Estimates for ideal, clean interfaces

formula  functional  remark  ideal work of separation [J/m²]
TiAl(101) on GeO2(110) (rutile structure)  ML-estimated r2SCAN+rVV10  this method failed a lab check: a work of adhesion's change between two substrates  2.21
LaAlO3(10-14) [R-3c] grown on Bi2Sn2O7(110) [Fd-3m]  ML-estimated r2SCAN+rVV10  -  1.13
Pm-3m TlBr(100) on P41212 MgAs4(101)  ML-estimated r2SCAN+rVV10  -  0.44
Bi2O2Se(112) [I4/mmm] grown on AgCuS(100) [Cmcm]  ML-estimated r2SCAN+rVV10  -  0.65
ZrPtGe(001) [Pnma] grown on YSi2(11-20) [P6/mmm]  ML-estimated r2SCAN+rVV10  -  2.8
Ni3Si(111) [Pm-3m] grown on BaNb4O6(001) [P4/mmm]  ML-estimated r2SCAN+rVV10  -  1.63
Fm-3m ThGe(100) on Pm-3m ZrRh3(100)  ML-estimated r2SCAN+rVV10  -  3.93
Ir3Ge7(110) [Im-3m] grown on NiB(010) [Cmcm]  ML-estimated r2SCAN+rVV10  -  2.26
Bi2Al4O9(010) [Pbam] grown on LaCrO3(001) [Pnma]  ML-estimated r2SCAN+rVV10  -  0.83
LaS(100) [Fm-3m] grown on InAs(100) [F-43m]  ML-estimated r2SCAN+rVV10  this method failed a lab check: work of separation  1.51
ThN(111) [Fm-3m] grown on YCuS2(100) [Pnma]  ML-estimated r2SCAN+rVV10  this method failed a lab check: work of separation  1.57
Co2FeAl(110) [Fm-3m] grown on Sc4C3(110) [I-43d]  ML-estimated r2SCAN+rVV10  this method failed a lab check: work of separation  2.95